Surrogate-model predictions for possibly hypothetical materials (not first-principles results)

- a-Se-Ga-Zn (27 at.% Ga and 9 at.% Zn, balance Se): ML-r²SCAN+rVV10 (remark: a learned potential made the glass) formation energy relative to the pure elements -0.51 eV/atom
- a-Sb-Se-S (33 at.% Se and 25 at.% S, balance Sb): ML-r²SCAN+rVV10 (remark: a learned potential made the glass) formation energy relative to the pure elements -0.19 eV/atom
- amorphous silicon aluminum strontium oxide (Si0.57Al0.26Sr0.17O1.7): ML-r²SCAN+rVV10 (remark: a learned potential made the glass) formation energy relative to the pure elements -3.12 eV/atom
- a-B0.186C0.577N0.237:H (3 at.% H, density 2.664 g/cm³): ML-r²SCAN+rVV10 (remark: a learned potential made the glass) formation energy relative to the pure elements 0.01 eV/atom
- Zr-Ca-B-P metallic glass (12 at.% Ca, 4 at.% B and 3 at.% P, balance Zr): ML-DFT (r2SCAN) (remark: a learned potential made the glass) formation energy relative to the pure elements 0.06 eV/atom
- Fe-Co-Cr-Nb metallic glass (33 at.% Co, 16 at.% Cr and 11 at.% Nb, balance Fe): ML-DFT (r2SCAN) (remark: a learned potential made the glass) formation energy relative to the pure elements 0.18 eV/atom
- amorphous Si53Al34B13 oxynitride with 49% N: ML-r²SCAN+rVV10 (remark: a learned potential made the glass) formation energy relative to the pure elements -2.00 eV/atom
- amorphous C97B3 at 2.987 g/cm³: ML-r²SCAN+rVV10 (remark: a learned potential made the glass) formation energy relative to the pure elements 0.57 eV/atom
- amorphous N87Hf13 oxynitride with 23% N: ML-r²SCAN+rVV10 (remark: a learned potential made the glass) formation energy relative to the pure elements -1.28 eV/atom
- amorphous silicon yttrium germanium oxide (Si0.41Y0.31Ge0.28O1.845): ML-r²SCAN+rVV10 (remark: a learned potential made the glass) formation energy relative to the pure elements -2.87 eV/atom
- a-SiZrON (34.4 at.% Si, 5.1 at.% Zr, 23 at.% O and 37.5 at.% N): ML-r²SCAN+rVV10 (remark: a learned potential made the glass) formation energy relative to the pure elements -1.78 eV/atom
- amorphous aluminum lanthanum titanium oxide (Al0.68La0.17Ti0.15O1.575): ML-r²SCAN+rVV10 (remark: a learned potential made the glass) formation energy relative to the pure elements -3.36 eV/atom
- a-Ta-Bi-O (cation ratio Ta:Bi = 76:24): ML-r²SCAN+rVV10 (remark: a learned potential made the glass) formation energy relative to the pure elements -2.74 eV/atom
- amorphous zirconium barium oxide (Zr0.57Ba0.43O1.57): ML-r²SCAN+rVV10 (remark: a learned potential made the glass) formation energy relative to the pure elements -3.49 eV/atom
- Mo-Ta-Au metallic glass (16 at.% Ta and 13 at.% Au, balance Mo): ML-DFT (r2SCAN) (remark: a learned potential made the glass) formation energy relative to the pure elements 0.28 eV/atom
- amorphous In38P32Al17Ga13 oxide: ML-r²SCAN+rVV10 (remark: a learned potential made the glass) formation energy relative to the pure elements -2.34 eV/atom
- Mo-Ca-C metallic glass (30 at.% Ca and 29 at.% C, balance Mo): ML-DFT (r2SCAN) (remark: a learned potential made the glass) formation energy relative to the pure elements 0.12 eV/atom
- a-Ti-Bi-O (cation ratio Ti:Bi = 90:10): ML-r²SCAN+rVV10 (remark: a learned potential made the glass) formation energy relative to the pure elements -3.14 eV/atom
- amorphous bismuth germanium oxide (Bi0.62Ge0.38O1.69): ML-r²SCAN+rVV10 (remark: a learned potential made the glass) formation energy relative to the pure elements -1.50 eV/atom
- a-Se-Te-As-Ta (24 at.% Te, 16 at.% As and 2 at.% Ta, balance Se): ML-r²SCAN+rVV10 (remark: a learned potential made the glass) formation energy relative to the pure elements 0.02 eV/atom
- amorphous Ge26Sb10Se52Te12: ML-r²SCAN+rVV10 (remark: a learned potential made the glass) formation energy relative to the pure elements -0.15 eV/atom
- amorphous bismuth tin gallium oxide (Bi0.52Sn0.28Ga0.2O1.64): ML-r²SCAN+rVV10 (remark: a learned potential made the glass) formation energy relative to the pure elements -1.60 eV/atom
- amorphous aluminum boron germanium oxide (Al0.64B0.25Ge0.11O1.555): ML-r²SCAN+rVV10 (remark: a learned potential made the glass) formation energy relative to the pure elements -2.84 eV/atom
- a-Ge-Te-Sb (27 at.% Te and 26 at.% Sb, balance Ge): ML-r²SCAN+rVV10 (remark: a learned potential made the glass) formation energy relative to the pure elements 0.11 eV/atom
- a-Se-S-Ge (34 at.% S and 11 at.% Ge, balance Se): ML-r²SCAN+rVV10 (remark: a learned potential made the glass) formation energy relative to the pure elements 0.00 eV/atom
- amorphous phosphorus tantalum titanium oxide (P0.71Ta0.2Ti0.09O2.455): ML-r²SCAN+rVV10 (remark: a learned potential made the glass) formation energy relative to the pure elements -2.50 eV/atom
- amorphous Si69B25Al6 oxynitride with 23% N: ML-r²SCAN+rVV10 (remark: a learned potential made the glass) formation energy relative to the pure elements -2.37 eV/atom
- amorphous silicon bismuth boron oxide (Si0.63Bi0.26B0.11O1.815): ML-r²SCAN+rVV10 (remark: a learned potential made the glass) formation energy relative to the pure elements -2.54 eV/atom
- amorphous Si66La25B9 oxide: ML-r²SCAN+rVV10 (remark: a learned potential made the glass) formation energy relative to the pure elements -3.15 eV/atom
- a-Te-In-As (17 at.% In and 14 at.% As, balance Te): ML-r²SCAN+rVV10 (remark: a learned potential made the glass) formation energy relative to the pure elements -0.07 eV/atom
- amorphous C69Si25H6 at 2.462 g/cm³: ML-r²SCAN+rVV10 (remark: a learned potential made the glass) formation energy relative to the pure elements 0.47 eV/atom
- amorphous Ti56Si44 oxide: ML-r²SCAN+rVV10 (remark: a learned potential made the glass) formation energy relative to the pure elements -3.12 eV/atom